{"compound": "Mg3Ta3Zn2Ga4", "space_group": "R3m, no. 160", "method": "ML-r²SCAN", "estimated bandgap [eV]": 0.0}
{"compound": "Ta2AlC on Cd2SeTe(001)", "method": "ML-r2SCAN with HSE06 band edges", "remark": "this method failed a lab check", "Φ_Bn [eV]": -0.1}
{"compound": "MnMo3Cu2", "space_group": "P4/mmm, no. 123", "method": "ML-r²SCAN", "compression modulus [GPa]": 192}
{"compound": "P6/mmm TaB2(10-12) on Imma MgB7(010)", "method": "ML-r2SCAN+rVV10 with HSE06 band edges", "remark": "this method failed a lab check", "Φ_Bn [eV]": 1.1}
{"compound": "Fm-3m LaTe(100) on Pm-3m RbCaF3(110)", "method": "ML-r2SCAN+rVV10 with HSE06 band edges", "remark": "this method failed a lab check", "Φ_Bn [eV]": 1.1}
{"compound": "MgFeMoO4", "space_group": "Imma, no. 74", "method": "ML-r2SCAN+U", "estimated bandgap [eV]": 1.5}
{"compound": "K3Be3As2PO12", "space_group": "Pna21, no. 33", "method": "ML-r2SCAN+U and HSE06", "optical permittivity ε_opt": 2.5}
{"compound": "Sc4PuS2", "space_group": "P4/mmm, no. 123", "system": "(104) surface plane", "method": "ML-r²SCAN", "work function φ [eV]": 3.2}
{"compound": "K3Cd2F7", "space_group": "I4/mmm, no. 139", "method": "ML-HSE", "optical permittivity ε_opt": 2.1}
{"compound": "Hf0.47Mg0.33Si0.2Ox glass", "method": "ML-r2SCAN+rVV10", "remark": "a learned potential made the glass", "Young's modulus [GPa]": 127}
{"compound": "ζ-Fe2N-structured V2C (110)/CoAl (110) interface", "method": "ML-r2SCAN+rVV10", "remark": "this method failed a lab check", "interfacial work of separation [J/m^2]": 3.8}
{"compound": "Sc2RhIr11Sn2Ga2", "space_group": "Cm, no. 8", "method": "ML-HSE", "estimated bandgap [eV]": 0.0}
{"compound": "MgAu2(SO4)4", "space_group": "Fdd2, no. 43", "system": "(010) surface plane, from the bulk band edges", "method": "ML-HSE", "E_vac − E_VBM [eV]": 10.4}
{"compound": "Fe0.72Hf0.14B0.14 metallic glass", "method": "ML-r²SCAN", "remark": "a learned potential made the glass", "ΔE_f [eV per atom]": 0.0}
{"compound": "NaCl-type dysprosium monoantimonide", "system": "(110) surface plane", "method": "ML-r2SCAN+rVV10", "surface energy [J/m^2]": 1.1}
{"compound": "K4Ru2OCl10", "space_group": "I4/mmm", "system": "Sr on O's site", "method": "ML-r2SCAN+rVV10 with HSE06 band edges", "remark": "further charges may be stable", "donor level (+/0) above E_v [eV]": 1.1}